Surrogate-model predictions

{"compound": "HfO2", "space_group": "Pca21", "system": "Hf on O's site next to interstitial Li", "method": "ML-HSE06", "binding energy (positive if they attract) (Fermi level at the host's own trapped hole's level) [eV]": -0.64}
{"compound": "3C-SiC", "system": "interstitial Cu atom next to a C vacancy", "method": "ML-predicted HSE06", "binding energy (positive if they attract) (v_C(0) + Cu_i(+1) → v_C–Cu_i(+1)) [eV]": 2.22}
{"compound": "alpha-Al2O3", "space_group": "R-3c", "system": "Mg on Al's site next to interstitial C", "method": "ML-HSE06", "binding energy (positive if they attract) (between neutral defects) [eV]": 4.04}